Ba12Sr5CdTeO17 [P1], Cd and Ba on each other's sites, charge: 0; ML-DFT-r2SCAN; site-exchange energy for two neighboring atoms 0.4 eV
Sr10Ni5O19 [Immm]; ML-DFT-r2SCAN; modulus of rigidity (G) 67 GPa
Li(110)/Cu(110), coincidence cell 2; ML-r2SCAN+rVV10 (remark: this method failed a lab check); work of separation 2.2 J/m^2
Fe2B/InGaAs2(110); ML-DFT-r2SCAN; specific interfacial energy 2.4 J/m^2
glassy (La2O3)0.78(Lu2O3)0.22; ML-r2SCAN with HSE06's shift (remark: a learned potential made the glass; this method failed a lab check); predicted Tauc optical gap 4.9 eV
Zr2CoPd [C2/m, no. 12], (110) face; ML-DFT-r2SCAN; E_ad of H using r²SCAN -1.0 eV
SrMo6Te8 [R-3, no. 148]; ML-r2SCAN+rVV10; K_0 50 GPa
Ca2Hf2CuOsRh4 [P-6m2, no. 187]; ML-r2SCAN+rVV10; modulus of rigidity (G) 51 GPa
Ag3Sn/c-BN(110); ML-DFT-r2SCAN; specific interfacial energy 3.6 J/m^2
AlTi2SbO8 [P2/c, no. 13], (211) face; ML-DFT-r2SCAN; ionization potential 7.7 eV
SrY2S4 [Pnma]; ML-DFT-r2SCAN; ε_∞ (r2SCAN) 5.4
Zr3In/Si(110); ML-DFT-r2SCAN; specific interfacial energy -0.4 J/m^2